Surrogate-model predictions

Crystal	Method	Remark	Work of separation [J/m²]
Ti2GaN(0001) [P6_3/mmc]/Ta2C(10-10) [P-3m1]	surrogate r2SCAN+rVV10	-	7.57
BaNb4O6(001) [P4/mmm]/Ca2Nb2O7(110) [Fd-3m]	surrogate r2SCAN+rVV10	this method failed a lab check: work of separation	1.09
CoPt(100) [P4/mmm]/KNdS2(10-14) [R-3m]	surrogate r2SCAN+rVV10	this method failed a lab check: work of separation	1.64
BaMg2As2(0001) [P-3m1]/K2Se(111) [Fm-3m]	surrogate r2SCAN+rVV10	-	0.48
BaAu2O4(112) [I4_1/a]/CdSe(10-10) [P6_3mc]	surrogate r2SCAN+rVV10	-	1.62
ScS(100) [Fm-3m]/Y3TaO7(010) [C222_1]	surrogate r2SCAN+rVV10	this method failed a lab check: work of separation	0.91
R32 Ni3Se2(10-11) on Pm-3m BaSnO3(100)	surrogate r2SCAN+rVV10	this method failed a lab check: work of separation	1.11
Pb(100) [Fm-3m]/K2Se3(010) [Cmc2_1]	surrogate r2SCAN+rVV10	this method failed a lab check: work of separation	0.47
Nb3Te4(10-10) [P6_3/m]/W5Si3(101) [I4/mcm]	surrogate r2SCAN+rVV10	-	2.11
Ti3Se4(10-10) [P6_3/m]/Ar(111) [Fm-3m]	surrogate r2SCAN+rVV10	this method failed a lab check: work of separation	0.17
Co2MnSi(110) [Fm-3m]/ErSb(100) [Fm-3m]	surrogate r2SCAN+rVV10	-	2.15
Sb(0001) [R-3m]/RuB2(001) [Pmmn]	surrogate r2SCAN+rVV10	-	1.87
Ti2AlN(0001) [P6_3/mmc]/Pd13Te3(111) [Fd-3m]	surrogate r2SCAN+rVV10	-	4.38
PdCu3(100) [Pm-3m]/Rh(110) [Fm-3m]	surrogate r2SCAN+rVV10	-	4.24
Ir3Si4(100) [Pnma]/Nb(110) [Im-3m]	surrogate r2SCAN+rVV10	-	4.06
V2C(110) [Pbcn]/BaSnF6(01-12) [R-3]	surrogate r2SCAN+rVV10	this method failed a lab check: work of separation	2.82
YbHg(100) [Pm-3m]/YNi2(100) [Fd-3m]	surrogate r2SCAN+rVV10	-	2.71
Pnma YF3(010) on C2/m BaBiO3(10-1)	surrogate r2SCAN+rVV10	-	0.96
Sr(001) on YF3(001)	surrogate r2SCAN+rVV10	this method failed a lab check: a work of adhesion's change between two substrates	0.77
Fm-3m Au(110) on I41/a BaWO4(001)	surrogate r2SCAN+rVV10	this method failed a lab check: work of separation	0.61
MgAu(110) [Pm-3m]/Nb3B4(101) [Immm]	surrogate r2SCAN+rVV10	-	2.79
WSi2(110) [I4/mmm]/Pt(100) [Fm-3m]	surrogate r2SCAN+rVV10	-	4.98
MnSb(10-11) [P6_3/mmc]/Ni2In3(01-11) [P-3m1]	surrogate r2SCAN+rVV10	-	1.83
YCo5(10-10) [P6/mmm]/Al(111) [Fm-3m]	surrogate r2SCAN+rVV10	-	4.02
InI(001) [Cmcm]/C(111) [Fd-3m]	surrogate r2SCAN+rVV10	-	1.3
CuSbS2(001) [Pnma]/ZrGeTe4(010) [Cmc2_1]	surrogate r2SCAN+rVV10	-	0.24
Ni(001) on Ti2N(110) (anti-rutile structure)	surrogate r2SCAN+rVV10	this method has passed no lab check, and failed one on pairs that react	4.22
Sr3GaN3(0001) [P6_3/m]/MgGeO3(11-1) [C2/c]	surrogate r2SCAN+rVV10	-	1.74
Pr2O2S(01-11) [P-3m1]/As2Te3(001) [C2/m]	surrogate r2SCAN+rVV10	-	0.53
TaC(100) [Fm-3m]/NbRu(101) [P4/mmm]	surrogate r2SCAN+rVV10	-	3.63
NbIr(110) [P4/mmm]/MnIr(110) [P4/mmm]	surrogate r2SCAN+rVV10	-	4.91
P-6m2 GaSe(0001) on C2/c Nb2O5(100)	surrogate r2SCAN+rVV10	-	0.27